Surrogate-model predictions

We ran surrogate HSE06 on Se at a substitutional site paired with Co at an interstitial site in diamond cubic elemental silicon and found that its binding energy (positive if they attract) (Se_Si(+1) + Co_i(+1) → Se_Si–Co_i(+2)) is -0.22 eV.
We ran ML-estimated HSE06 on Ti incorporated on the La sublattice paired with F at an interstitial site in rhombohedral lanthanum aluminium oxide (space group R-3c) and found that its binding energy (positive if they attract) (Ti_La(-1) + F_i(-1) → Ti_La–F_i(-2)) is 0.31 eV.
We ran ML-estimated HSE06 on Al incorporated on the Si sublattice paired with Na at an interstitial site in zincblende SiGe (ordered alloy) and found that its binding energy (positive if they attract) (Fermi level at the valence band's top) is 0.41 eV.
We ran ML-HSE06 on Li on Al's site next to interstitial Be in wurtzite AlN (space group P63mc) and found that its binding energy (positive if they attract) (between neutral defects) is 8.61 eV.
When F at a substitutional site paired with P at a substitutional site in diamond-cubic germanium (space group Fd-3m) is calculated with ML-predicted HSE06, the binding energy (positive if they attract) (F_Ge(+1) + P_Ge(+1) → F_Ge–P_Ge(+2)) is 0.77 eV.
We ran ML-predicted HSE06 on As incorporated on the In sublattice paired with Mg incorporated on the In sublattice in zincblende indium monophosphide and found that its binding energy (positive if they attract) (between neutral defects) is 1.26 eV.
We ran ML-estimated HSE06 on Sr incorporated on the Ga sublattice paired with Ta incorporated on the Ga sublattice in wurtzite gallium mononitride and found that its binding energy (positive if they attract) (Sr_Ga(-1) + Ta_Ga(+2) → Sr_Ga–Ta_Ga(+1)) is 1.14 eV.
We ran surrogate HSE06 on Li at an interstitial site paired with interstitial O in baddeleyite (zirconium(IV) oxide) and found that its binding energy (positive if they attract) (Fermi level at the conduction band's bottom) is 0.61 eV.